The following values are all machine-learning estimates of the named functional's results, rather than calculations or measurements. Some random noise has been added.

According to ML-estimated HSE06, the pair binding energy for La on the Ge sublattice and a single C atom replacing O in adjacent positions in the rutile GeO2 lattice (remark: all defects neutral) equals about 1.77 eV.
When one Sb atom in place of a host Mo atom adjacent to the Au_Mo substitutional defect in monolayer MoSe2 is treated with ML-estimated HSE06, the binding energy (separated minus paired, all defects neutral) is 1.26 eV.
If you need the defect-defect binding energy for the 1NN complex of a single Ni interstitial with an interstitial Co atom in CaF2 (remark: all defects neutral), ML-estimated HSE06 gives 0.4 eV.
Next is a single vanadium interstitial and a single Pt interstitial side by side in cubic BN, where ML-estimated HSE06 puts the binding energy (neutral pair relative to its separate neutral parts, positive if bound) at 2.91 eV.
Q: What is the ML-estimated HSE06 binding energy (cost of moving the two defects far apart, all species neutral) for the Li-on-Ti substitution with a single Ru interstitial as its nearest neighbour in SrTiO3? A: 5.53 eV.
For a pair of adjacent defects in TiO2 (I41/amd) comprising the Cl_O substitutional defect and the Ta-on-Ti substitution, ML-estimated HSE06 gives the binding energy (cost of moving the two defects far apart, all species neutral) as 0.6 eV.
The short answer is that the ML-estimated HSE06 association energy (energy released on pairing, with all species neutral) for the Cr interstitial and the W_i defect in adjacent positions in the bixbyite In2O3 lattice is 1.98 eV.
The binding energy (drop in energy from two distant neutral defects to one neutral pair) for a complex of a single O vacancy and interstitial Zn at nearest-neighbour separation in MgO (Fm-3m), according to ML-estimated HSE06, is 4.9 eV.
In this work, the pair stabilization energy (energy saved by combining two neutral defects into a neutral complex) for Cu at an interstitial site next to S occupying one C site in 4H-SiC at the ML-estimated HSE06 level is 0.1 eV.
Entry for a defect pair in CeO2 (Fm-3m) with substitutional Co on the Ce site next to the F_i defect: ML-estimated HSE06 binding energy (cost of moving the two defects far apart, all species neutral) = 0.8 eV.
For C substituting for As immediately neighbouring Ni at an interstitial site in zinc-blende AlAs, we find the ML-estimated HSE06 neutral-state binding energy to be 1.9 eV.
Evaluating the neutral complex binding energy for Sr on the Ti sublattice immediately neighbouring one Cl atom in an interstitial position in anatase TiO2 with ML-estimated HSE06 gives 2.0 eV.
We consider a single Li interstitial paired with one Mo atom in an interstitial position at nearest-neighbour distance in zinc-blende GaP, for which the ML-estimated HSE06 neutral-state binding energy is about 0.9 eV.
Estimated binding energy (neutral pair relative to its separate neutral parts, positive if bound) for the first-neighbour pair formed by Pd at an interstitial site and a single Sn atom replacing Ga in zinc-blende GaAs (ML-estimated HSE06): about 0.3 eV.
The ML-estimated HSE06 prediction for the defect-pair binding energy (all species neutral, positive for attraction) of the centre in rock-salt MgO resulting from the capture of an interstitial vanadium atom by the O vacancy is 3.9 eV.
What does ML-estimated HSE06 give for the binding energy (cost of moving the two defects far apart, all species neutral) of an interstitial Zn atom next to the Na_Ca substitutional defect in fluorite CaF2? 7.8 eV.
